According to ML-r2SCAN, Ga2 Sr4 Tc1 (No. 123) has a bulk modulus B of 29.9 GPa.